Approximate values from a learned model for real and hypothetical materials (not first-principles results):

When monoclinic MgCo$_{7}$Sn$_{7}$Os$_{3}$ intermetallic (space group P2/m) is calculated with ML-r²SCAN, the ferromagnetic stabilization energy relative to the lowest competing magnetic order is -11 meV per magnetic atom.
When monoclinic SrCa$_{9}$Mg$_{4}$Ru$_{4}$S$_{10}$O$_{12}$ (space group P2$_{1}$/c) is calculated with ML-r²SCAN, the ferromagnetic stabilization energy relative to the lowest competing magnetic order is -3 meV per magnetic atom.
When tetragonal V$_{6}$Y$_{7}$Bi$_{7}$ intermetallic (space group I4/m) is calculated with ML-LDA, the ferromagnetic stabilization energy relative to the lowest competing magnetic order is -9 meV per magnetic atom.
We ran ML-r²SCAN on monoclinic Mn$_{2}$Zn$_{3}$ intermetallic (space group C2/m) and found that its ferromagnetic stabilization energy relative to the lowest competing magnetic order is -39 meV per magnetic atom.
We ran ML-r²SCAN+rVV10 on NiBi (space group P4/nmm) and found that its ferromagnetic stabilization energy relative to the lowest competing magnetic order is -1 meV per magnetic atom.
We ran ML-r²SCAN on rhombohedral Cr$_{3}$SnTe$_{8}$ (chromium tin telluride) (space group R-3m) and found that its ferromagnetic stabilization energy relative to the lowest competing magnetic order is 1 meV per magnetic atom.
We ran ML-r²SCAN+U on monoclinic Cu$_{2}$MnPt$_{2}$O$_{8}$ (copper manganese platinum oxide) (space group C2/c) and found that its ferromagnetic stabilization energy relative to the lowest competing magnetic order is -8 meV per magnetic atom.
When triclinic Si$_{15}$OsO$_{32}$ (space group P1) is calculated with ML-r²SCAN, the ferromagnetic stabilization energy relative to the lowest competing magnetic order is 0 meV per magnetic atom.